# Output of a DFT surrogate (not first-principles results)

- PrOI(001)/CdTe(110) junction, lattice match 2: ML-r²SCAN+rVV10 (remark: this method failed a lab check) interfacial work of separation 0.15 J/m²